AcAgTeSe in R-3m; ML-r²SCAN+rVV10; mh* 1.16 m0
Pm-3m Sr3BiN(100)/F-43m AlP(100) stack; ML-r²SCAN+rVV10 with HSE06 band edges; valence band offset of the film with respect to the substrate 1.42 eV